Estimates, from a fitted model

# ML-estimated elastic constant C12 [GPa]
Ce<sub>0.9</sub>Tm<sub>0.1</sub> | 14.7
Hf<sub>3</sub>Si | 93
TbNiBC | 112
Hg<sub>0.4</sub>Zn<sub>0.6</sub>S | 51
MgHfTeSe2 | 27.6
Fe<sub>0.9025</sub>Al<sub>0.0475</sub>O | 125
Te0.2S0.8 | 7.1
I4/mmm HoCoB<sub>2</sub>Fe<sub>2</sub> | 111